As2 S3 [#166], S vacancy, in the growth that favours it most / ML-r2SCAN+rVV10 with HSE06 band edges (remark: further charges may be stable) / formation energy (EF = Eg/2): 0.5 eV
K3 Sn9 Y2 [#71] / ML-DFT-r2SCAN / shear elastic modulus: 16 GPa
PbZrO₃/BaTiO₃ heterojunction, (001) orientation, at the in-plane lattice constant of BaTiO₃ / an ML model of a dielectric-dependent hybrid + SOC (remark: this method failed a lab check) / barrier height for electrons going from PbZrO₃ to BaTiO₃: -0.6 eV
amorphous Si₆₀Ge₂₇Sn₁₃ / ML-r2SCAN with HSE06's shift (remark: a learned potential made the glass; this method failed a lab check) / predicted Tauc gap: 0.8 eV